These calculated values have been blurred a little, so none is exact

At the approximate HSE06 level, a Ti substitutional on Hf next to an Y substitutional on Hf in monoclinic HfO2 (remark: the host may rearrange around Ti_Hf–Y_Hf(+1); the host may rearrange around Y_Hf(+1)) shows a binding energy (positive if they attract) (Fermi level at the host's own trapped hole's level) of -0.08 eV.
According to approximate HSE06, C on O's site next to interstitial Cu in alpha-Al2O3 [R-3c] (remark: the host may rearrange around C_O–Cu_i(-3); the host may rearrange around Cu_i(-1); a level of C_O–Cu_i may be missing) has a binding energy (positive if they attract) (C_O(-2) + Cu_i(-1) → C_O–Cu_i(-3)) of 0.81 eV.